Surrogate-model predictions

- 4H-SiC, Al on Si's site next to Se on C's site: ML-HSE06 binding energy with the Fermi level at the valence band's top 1.21 eV
- monoclinic HfO2, O at an interstitial site paired with substitutional In on the Hf site at nearest-neighbour distance: estimated HSE06 binding energy, neutral complex from neutral partners 0.9 eV
- wurtzite GaN (P63mc), F_N-Li_i pair: estimated HSE06 Fermi-level-dependent binding energy at the conduction band's bottom 0.44 eV
- α-Al2O3 (R-3c), 1NN complex of Ga at a site normally held by Al with one Cr atom in an interstitial position: ML-estimated HSE06 pair binding energy (Ga_Al(0) + Cr_i(+1) → Ga_Al–Cr_i(+1)) 0.13 eV
- silicon, I on Si's site next to interstitial O: ML-predicted HSE06 binding energy of the +2 complex 0.17 eV
- monoclinic ZrO2, Al on Zr's site next to O on Zr's site: surrogate HSE06 neutral binding energy 1.42 eV
- Hf0.5Zr0.5O2 in hafnia's polar orthorhombic form, with Hf and Zr in alternate (001) planes, In on the Zr sublattice and the O monovacancy side by side: estimated HSE06 pair binding energy at total charge -1 0.98 eV